Surrogate-model predictions

Within ML-r²SCAN+rVV10, Zr(0001)/Al-terminated Ti₂AlN(0001) (remark: this method has passed no lab check, and failed one on pairs that react) is found to have a work of separation of 3.41 J m-2. I4/mmm Pt2Si(101) on Fm-3m LaSb(100) was studied in ML-r²SCAN+rVV10, where its work of separation equals 1.97 J m-2. Within ML-r²SCAN+rVV10, ZrSi(010) [Cmcm]/Ir₂Si(100) [Pnma] is found to have a work of separation of 4.42 J m-2. Within ML-r²SCAN+rVV10, V₃Ge(111) [Pm3̄n]/Nd₂O₂Se(0001) [P3̄m1] (remark: this method failed a lab check: work of separation) is found to have a work of separation of 2.49 J m-2. Within ML-r²SCAN+rVV10, NbN(101̄0) [P6̄m2]/Sn(100) [I4₁/amd] is found to have a work of separation of 1.06 J m-2. Within ML-r²SCAN+rVV10, W₅Si₃(110) [I4/mcm]/SiO₂(011̄1) [P3₂21] (remark: this method failed a lab check: work of separation) is found to have a work of separation of 2.11 J m-2. RhSi(110) [P2₁3]/SrMg(110) [Pm3̄m] was studied in ML-r²SCAN+rVV10, where its work of separation equals 2.29 J m-2. Within ML-r²SCAN+rVV10, P6/mmm AlB2(10-12) on Fm-3m Na2Te(110) (remark: this method failed a lab check: work of separation) is found to have a work of separation of 0.77 J m-2. Os(101̄1) [P6₃/mmc]/Ti₃Se₄(101̄0) [P6₃/m] was studied in ML-r²SCAN+rVV10, where its work of separation equals 2.58 J m-2. Within ML-r²SCAN+rVV10, AuSn(101̄1) [P6₃/mmc]/Ag₂GeS₃(110) [Cmc2₁] (remark: this method failed a lab check: work of separation) is found to have a work of separation of 0.88 J m-2. P4/mmm TiAlN2(001) [rock salt (100)] on P63mc MoN(10-10) was studied in ML-r²SCAN+rVV10, where its work of separation equals 3.63 J m-2. MnBi(101̄0) [P6₃/mmc]/RbGeI₃(110) [Pm3̄m] was studied in ML-r²SCAN+rVV10 (remark: this method failed a lab check: work of separation), where its work of separation equals 0.47 J m-2. Within ML-r²SCAN+rVV10, AgMg(110) on VSi2(0001) (C40 structure) (remark: this method has passed no lab check, and failed one on pairs that react) is found to have a work of separation of 2.14 J m-2. Co(101̄0) [P6₃/mmc]/Sn(110) [I4₁/amd] was studied in ML-r²SCAN+rVV10, where its work of separation equals 2.74 J m-2. Within ML-r²SCAN+rVV10, NbP(103) [I4₁md]/Mo₂B(211) [I4/mcm] is found to have a work of separation of 3.77 J m-2. Ti(0001) [P6₃/mmc]/Cu₂GeTe₃(101) [Imm2] was studied in ML-r²SCAN+rVV10, where its work of separation equals 2.61 J m-2. Within ML-r²SCAN+rVV10, SnS(100) [Pnma]/Ca₂AsI(0001) [R3̄m] is found to have a work of separation of 0.21 J m-2. Within ML-r²SCAN+rVV10, MoP(101̄1) [P6̄m2]/Pd(111) [Fm3̄m] is found to have a work of separation of 4.05 J m-2. Within ML-r²SCAN+rVV10, Pm-3m Ba3SnO(111) on P-3m1 PtSe2(0001) is found to have a work of separation of 1.43 J m-2. Ti₂GaC(0001) [P6₃/mmc]/K₃Bi(101̄0) [P6₃/mmc] was studied in ML-r²SCAN+rVV10 (remark: this method failed a lab check: work of separation), where its work of separation equals 1.08 J m-2. Within ML-r²SCAN+rVV10, Bi(011̄2) [R3̄m]/RuSi(100) [P2₁3] (remark: this method failed a lab check: work of separation) is found to have a work of separation of 1.93 J m-2. Within ML-r²SCAN+rVV10, TiC(100) [Fm3̄m]/NdCd(100) [Pm3̄m] is found to have a work of separation of 2.18 J m-2. Within ML-r²SCAN+rVV10, P63/mcm Ta5N6(0001) on Pnma Ni3B(010) is found to have a work of separation of 4.49 J m-2. Fm-3m YB12(110) on P42/mnm IrO2(100) was studied in ML-r²SCAN+rVV10, where its work of separation equals 4.32 J m-2.